{"compound": "monoclinic CaZrAs2S8", "space_group": "C2/m, #12", "method": "ML-r²SCAN", "bulk elastic modulus [GPa]": 17.6}
{"compound": "orthorhombic GaLaOSe2", "space_group": "Pca21, #29", "method": "ML-r²SCAN", "remark": "without LO-TO splitting", "top zone-centre optical mode [cm⁻¹]": 483}